According to ML-r2SCAN+rVV10, glassy Ge–Si–Se (45 at.% Ge, 5 at.% Si and 50 at.% Se) (remark: a learned potential made the glass) has a modulus of elasticity in tension of 30.1 GPa. According to ML-r2SCAN, a (011̄2)-oriented BaPd₂In surface in R3̄m has an E_ads(F) from r2SCAN of -2.08 eV. At the ML-r2SCAN level, Y₆Mg₆Ag₂Pt in I4/mmm shows an unscreened plasma frequency of 2.85 eV. At the ML model of a dielectric-dependent hybrid with spin–orbit coupling level, the LaGaO₃–AgSbO₃ heterointerface grown on BaSnO₃(001) (remark: this method failed a lab check) shows a conduction-band edge of AgSbO₃ above that of LaGaO₃ of -3.47 eV. According to ML-r2SCAN+rVV10, a SnSe(010) [Cmcm]/tetragonal CuGaSe₂(110) stack (remark: this method failed a lab check) has a work of separation of 0.39 J m-2. According to ML-r2SCAN, Ca4HoO(InO3)3 in Cm has an E_form of -2.72 eV atom⁻¹. At the ML-r2SCAN+rVV10 level, two-layer NbCoTe₄ (remark: this method failed a lab check) shows a work of separation of 0.365 J m-2. At the ML-r2SCAN+rVV10 with HSE06 band edges level, cubic NaCl(100)/rhombohedral SrZrN₂(101̄4) shows a valence-band edge of NaCl above that of SrZrN₂ of -3.90 eV. At the ML-r2SCAN+rVV10 with HSE06 band edges level, substitutional hydrogen on the selenium site in Zn₂SeS in P3m1 (under the most favorable growth conditions for the defect) (remark: further charges may be stable) shows a formation energy (EF = Eg/2) of 1.74 eV. According to ML-r2SCAN+rVV10, CuSn₂TePd₄ in P2₁/m has an E_form of -0.36 eV atom⁻¹. According to ML-r2SCAN and r2SCAN+rVV10, SiAsS₃ in R3̄ has an electronic dielectric constant of 6.18. At the ML-r2SCAN level, Li2Ag4Te2Se in P-3m1 shows an estimated VBM–CBM gap of 0.45 eV. At the ML-r2SCAN+rVV10 with HSE06 band edges level, Cu(001) on PbF2(111) (fluorite structure) shows an n-type barrier height of 2.16 eV. At the ML-HSE06 level, a (314̄2)-oriented BOYS surface in R3̄ (from the bulk band edges) shows an ionization energy of 6.82 eV. At the ML-r2SCAN with HSE06 band edges level, BeCu on top of c-BN(001) (remark: this method failed a lab check) shows an n-type barrier height of 3.09 eV. At the ML-r2SCAN+rVV10 level, glassy As–Te–Se (15 at.% As, 53 at.% Te and 32 at.% Se) (remark: a learned potential made the glass) shows an energy of formation of 0.08 eV atom⁻¹.